Properties predicted by machine learning (not simulated directly)

formula  theory  remark  conduction band offset (barrier for electrons) [eV]
a-Ga0.6Ca0.4O1.3/GaN interface  ML-r2SCAN with hybrid band edges  a learned potential made the glass; this method failed a lab check  0.81